Estimated by a model fitted to DFT

Crystal & Functional & Work of separation (WoS) [J/m2] \\
\hline
TeO$_3$(01$\bar{1}$2)/Cr$_2$O$_3$(10$\bar{1}$1) junction & ML-r²SCAN+rVV10 & 2.44 \\